Properties predicted by machine learning for known or invented materials

Calculations on trigonal MoAl₂O₆ (P321) with ML-r2SCAN yield a bulk modulus of 218 GPa.